Estimates for ideal, clean interfaces

When Po(100) [Pm-3m] deposited on La2Sn2O7(100) [Fd-3m] is calculated with ML-estimated r²SCAN+rVV10 (remark: this method failed a lab check: work of separation), the ideal work of separation is 0.47 J/m2.
We ran ML-estimated r²SCAN+rVV10 on LaBi(100) [Fm-3m] deposited on Cs2ZrCl6(100) [Fm-3m] (remark: this method failed a lab check: work of separation) and found that its ideal work of separation is 0.19 J/m2.